Compound	Symmetry	Theory	Result
monoclinic AgZn	No. 8	ML-r²SCAN	width of hyperbolic range 0.000 eV
monoclinic Bi3LaS8	No. 8	ML-r²SCAN	volume 25.8 Å³/atom
monoclinic Cd6Tl2K5CsCl20	No. 10	ML-r2SCAN+rVV10 shifted to the HSE06 gap	birefringence at long wavelengths 0.0144
orthorhombic SnCaSb	No. 63	ML-r2SCAN+rVV10	absorption of a small sphere in water (700 to 1350 nm) 3.68 μm²/μm³